P5H6N3Br (P2_1); ML-r2SCAN+rVV10; estimated gap slope with log volume: 1.04 eV
ordered Zn3As1.5P0.5 (P2_1/c); ML-r2SCAN+rVV10; bulk over shear modulus: 2.01